In0.8125Ga0.1875As0.6875P0.3125/Al0.0625Ga0.9375As0.6875Sb0.3125, pseudomorphic on InP(001) was studied in ML-HSE06+SOC (remark: this method failed a lab check), where its band offset VBM(In0.8125Ga0.1875As0.6875P0.3125) − VBM(Al0.0625Ga0.9375As0.6875Sb0.3125) equals -0.38 eV.
Within ML-HSE06+SOC, In0.75Al0.0625Ga0.1875P/In0.0625Al0.125Ga0.8125P, pseudomorphic on GaAs(001) (remark: this method failed a lab check) is found to have a band offset VBM(In0.75Al0.0625Ga0.1875P) − VBM(In0.0625Al0.125Ga0.8125P) of -0.04 eV.